Estimated by a model fitted to DFT

When P on Hf's site next to a vacancy of O in HfO2 (Pca21) is calculated with ML-estimated HSE06, the binding energy of the complex formed via P_Hf(-1) + v_O(0) → P_Hf–v_O(-1) is 1.12 eV.
We ran surrogate HSE06 on Mg replacing a La atom paired with Na substituting for Al in rhombohedral LaAlO3 and found that its fixed-charge binding energy for Mg_La(-1) + Na_Al(-1) → Mg_La–Na_Al(-2) is 0.67 eV.
When the Mn_Ga-Si_N pair in wurtzite GaN is calculated with ML-predicted HSE06 (remark: shallow levels aren't counted), the transition level above valence band (0/-1) is 1.84 eV.
When P on Si's site next to S on O's site in α-quartz SiO2 is calculated with estimated HSE06 (remark: shallow levels aren't counted), the ε(+2/+1) − E_V is 0.02 eV.